Estimated by a model fitted to DFT

{"formula": "I4/mcm Ta5Ge3(101) on Imma BaAg2(011)", "xc": "ML-predicted r²SCAN+rVV10", "work of separation [J/m²]": 1.8}
{"formula": "R-3m PdCoO2(01-15) on P42/mnm MoO2(100)", "xc": "ML-predicted r²SCAN+rVV10", "work of separation [J/m²]": 1.5}
{"formula": "cubic Rb2Se (111) on orthorhombic Sr2Nb2O7 (010)", "xc": "ML-predicted r²SCAN+rVV10", "work of separation [J/m²]": 0.3}
{"formula": "cubic HfN (100) on cubic NaCl (100)", "xc": "ML-predicted r²SCAN+rVV10", "remark": "this method failed a lab check: work of separation", "work of separation [J/m²]": 0.4}
{"formula": "orthorhombic InS (010) on half-Heusler YPtSb (110)", "xc": "ML-predicted r²SCAN+rVV10", "work of separation [J/m²]": 1.4}
{"formula": "cubic LaPd3 (111) on rock-salt ThP (100)", "xc": "ML-predicted r²SCAN+rVV10", "work of separation [J/m²]": 1.8}
{"formula": "P63/mmc Ru(10-10) on P-3m1 Ag2BaS2(10-11)", "xc": "ML-predicted r²SCAN+rVV10", "remark": "this method failed a lab check: work of separation", "work of separation [J/m²]": 1.9}
{"formula": "Pm-3n Mo3Si(111) on Pnma Ca2GeO4(101)", "xc": "ML-predicted r²SCAN+rVV10", "remark": "this method failed a lab check: work of separation", "work of separation [J/m²]": 1.6}
{"formula": "Pnma BaI2(101) on P-31m CaSb2O6(10-11)", "xc": "ML-predicted r²SCAN+rVV10", "work of separation [J/m²]": 0.7}
{"formula": "bcc Na (100) on hexagonal TaS2 (0001)", "xc": "ML-predicted r²SCAN+rVV10", "work of separation [J/m²]": 1.5}
{"formula": "Im-3m Fe(100) on Fm-3m Au(111)", "xc": "ML-predicted r²SCAN+rVV10", "work of separation [J/m²]": 3.1}
{"formula": "L12 ScRh3 (111) on trigonal BaMg2Bi2 (0001)", "xc": "ML-predicted r²SCAN+rVV10", "remark": "this method failed a lab check: work of separation", "work of separation [J/m²]": 2.1}
{"formula": "tetragonal ZrSiS (001) on CrB-type NiB (010)", "xc": "ML-predicted r²SCAN+rVV10", "work of separation [J/m²]": 0.9}
{"formula": "cubic YbHg (100) on c-BN (110)", "xc": "ML-predicted r²SCAN+rVV10", "remark": "this method failed a lab check: work of separation", "work of separation [J/m²]": 1.7}
{"formula": "monoclinic V2O5 (001) on trigonal La2O2S (0001)", "xc": "ML-predicted r²SCAN+rVV10", "work of separation [J/m²]": 0.5}
{"formula": "tetragonal Sr2Nb5O9 (001) on L12 HfIr3 (100)", "xc": "ML-predicted r²SCAN+rVV10", "work of separation [J/m²]": 2.3}
{"formula": "cubic GaP (111)B on rhombohedral MgAl2Se4 (0001)", "xc": "ML-predicted r²SCAN+rVV10", "work of separation [J/m²]": 0.3}
{"formula": "orthorhombic CoGe2 (110) on body-centered tetragonal In (101)", "xc": "ML-predicted r²SCAN+rVV10", "work of separation [J/m²]": 1.9}
{"formula": "PdCoO2 (01−12)–In (101) interface", "xc": "ML-predicted r²SCAN+rVV10", "remark": "this method has passed no lab check, and failed one on pairs that react", "work of separation [J/m²]": 1.5}
{"formula": "monoclinic ZrTe3 (001) on tetragonal KrF2 (101)", "xc": "ML-predicted r²SCAN+rVV10", "remark": "this method failed a lab check: work of separation", "work of separation [J/m²]": 0.3}
{"formula": "P63/mmc V2GaC(0001) on Pm-3m YPt3(111)", "xc": "ML-predicted r²SCAN+rVV10", "work of separation [J/m²]": 5.1}
{"formula": "orthorhombic ScGe2 (010) on cubic LuMg (111)", "xc": "ML-predicted r²SCAN+rVV10", "work of separation [J/m²]": 3.1}
{"formula": "Fm-3m AcH2(110) on P-6m2 ZrTe(10-11)", "xc": "ML-predicted r²SCAN+rVV10", "work of separation [J/m²]": 1.4}
{"formula": "cubic HfN (100) on tetragonal CdZnTe2 (001) [zincblende (100)]", "xc": "ML-predicted r²SCAN+rVV10", "remark": "this method failed a lab check: work of separation", "work of separation [J/m²]": 1.2}
{"formula": "tetragonal Hf3Ge2 (110) on cubic La (111)", "xc": "ML-predicted r²SCAN+rVV10", "work of separation [J/m²]": 3.1}
{"formula": "fcc Pt (111) on hexagonal Pr (0001)", "xc": "ML-predicted r²SCAN+rVV10", "work of separation [J/m²]": 4.5}
{"formula": "cubic TmAu (110) on tetragonal ZrS (001)", "xc": "ML-predicted r²SCAN+rVV10", "work of separation [J/m²]": 1.4}
{"formula": "Mg-terminated KMgF3 (001)–K (110) interface", "xc": "ML-predicted r²SCAN+rVV10", "remark": "this method failed a lab check: a work of adhesion's change between two substrates", "work of separation [J/m²]": 0.3}
{"formula": "N-terminated Ti3AlN (001)–Cd (0001) interface", "xc": "ML-predicted r²SCAN+rVV10", "remark": "this method has passed no lab check, and failed one on pairs that react", "work of separation [J/m²]": 1.5}
{"formula": "P-3m1 HfTe2(0001) on P-3m1 Zr5Te6(10-10)", "xc": "ML-predicted r²SCAN+rVV10", "work of separation [J/m²]": 0.3}
{"formula": "MAX-phase Ti2GaN (0001) on cubic LuRh2 (100)", "xc": "ML-predicted r²SCAN+rVV10", "work of separation [J/m²]": 4.6}
{"formula": "tetragonal TiGa3 (112) on rhombohedral NaInSe2 (10-14)", "xc": "ML-predicted r²SCAN+rVV10", "remark": "this method failed a lab check: work of separation", "work of separation [J/m²]": 0.8}